Rough figures, taken from calculations and perturbed at random

| Compound | Space group | System | Method | Binding energy (attraction positive) for N_O(-1) + H_i(-1) → N_O–H_i(-2) [eV] |
|---|---|---|---|---|
| HfO2 | Pca21 | N_O-H_i complex | approximate HSE06 | 0.73 |